Crystal & Method & Interface energy [J/m²] \\
\hline
TiB/BP (001) stack & ML-r²SCAN & 1.65 \\
Nb$_3$Sn/Si (100) stack & ML-r²SCAN & 0.50 \\
HfAl$_3$/BP (001) stack & ML-r²SCAN & 1.45 \\
LaPd$_3$/SiGe (110) stack & ML-r²SCAN & -0.09 \\
Er$_2$Pt/AlN (000$\bar{1}$) stack & ML-r²SCAN & 1.26 \\
NiGe/Ga$_2$AsP (001) stack & ML-r²SCAN & 1.15 \\
Au2Bi on ZnS(110) & ML-r²SCAN & 0.64 \\
TaMoN/GaSb (100) stack & ML-r²SCAN & 0.56 \\
ScNiSi on InAs(110) & ML-r²SCAN & 0.38 \\
Er/6H-SiC (000$\bar{1}$) stack & ML-r²SCAN & 0.80 \\
Er$_3$Si$_5$/3C-SiC (110) stack & ML-r²SCAN & 1.80 \\
VP/Si (110) stack & ML-r²SCAN & 1.55 \\
HfW$_2$/BP (110) stack & ML-r²SCAN & 1.06 \\
Pd3Sn on Si(001), with segregated Sc & ML-r²SCAN & -0.27 \\
Ti3Cu4 on H-terminated diamond(111) & ML-r²SCAN & 0.74 \\
PdSn$_3$/diamond (111) stack & ML-r²SCAN & 3.58 \\